Surrogate-model predictions

| compound | space group | case | theory | result |
|---|---|---|---|---|
| cubic Y2O3 | Ia-3 | zinc–calcium complex (Zn_Y–Ca_Y) | ML-HSE | binding energy of the complex (positive if bound) for neutral pair from neutral constituents 0.96 eV |
| B4 ZnO | - | hydrogen–bromine complex (H_i–Br_O) | ML-HSE | binding energy of the complex (positive if bound) for p-type limit, EF = Ev -0.5 eV |